ML-r2SCAN with HSE06 band edges predicts that oxygen-site carbon (C_O) in orthorhombic La₃InO₆ (Cmc2₁) (growth conditions giving the lowest defect formation energy) (remark: further charges may be stable) has a defect formation energy E^f for a mid-gap Fermi level of 3.70 eV.